Estimates, from a fitted model

Columns: ML-estimated average atomic volume [Å³]; ML-estimated Young's modulus [GPa]; ML-estimated highest phonon frequency [cm⁻¹]; ML-estimated room-temperature thermal conductivity [W/(m K)]
BaRbAsSe3: 33.3 26.7 264 0.61
H8MoO3N3F3: 9.77 22.7 2949 1.38
RbV(HPO3)2: 13.18 65 1975 2.56
HoRu4Mg12: 19.42 94 335 19.5
CaScSi4N7: 10.81 303 1033 7.0
Er5P3S6O7 (No. 59): 16.24 103 877 2.02
BaCsHf2F11: 16.33 37.5 635 1.03
Cu2GeS2.76Te0.24: 19.17 77 399 1.43